Estimates from a network trained on simulations for possibly hypothetical materials (not calculations):

[ML-r2SCAN+U shifted to the HSE06 gap] CaHfAs2O8 in C2/m, No. 12: maximum theoretical PV efficiency for a 0.5-micrometer-thick absorber (direct absorption only) = 0.1 %